Estimated by a model fitted to DFT

surrogate HSE predicts that In<sub>i</sub>–Zr<sub>In</sub> in bixbyite diindium trioxide (space group Ia-3) (remark: shallow levels aren't counted) has a transition level above valence band (+2/0) of 2.58 eV.
ML-predicted HSE predicts that Si<sub>Ga</sub>–Se<sub>As</sub> in cubic gallium monoarsenide has a binding energy (positive if they attract) (Fermi level at mid-gap) of -0.57 eV.
ML-estimated HSE predicts that Sb<sub>Zn</sub>–Li<sub>Zn</sub> in wurtzite zinc monoxide (space group P6<sub>3</sub>mc) (remark: shallow levels aren't counted) has a transition level above valence band (+2/+1) of 1.98 eV.
ML-predicted HSE gives Li<sub>i</sub>–Cu<sub>Ga</sub> in β-gallium sesquioxide (space group C2/m) (remark: shallow levels aren't counted) a transition level above valence band (0/-1) of 2.21 eV.
ML-estimated r²SCAN gives F migration by the vacancy mechanism in ZnTe (space group F-43m) (zinc-blende, on Te's site, paired with a vacancy of Te, charge +3) a migration barrier of 1.36 eV.
surrogate HSE predicts that Sc<sub>Ge</sub>–P<sub>Ge</sub> in α-quartz germanium(IV) oxide (remark: shallow levels aren't counted) has a transition level above valence band (+2/+1) of 0.31 eV.
ML-predicted HSE predicts that v<sub>Hf</sub>–As<sub>O</sub> in monoclinic hafnium(IV) oxide (space group P2<sub>1</sub>/c) (remark: shallow levels aren't counted) has a transition level above valence band (+3/+1) of 2.61 eV.
ML-r²SCAN gives Cr interstitial migration in hexagonal boron nitride (q = +3) a migration barrier of 0.91 eV.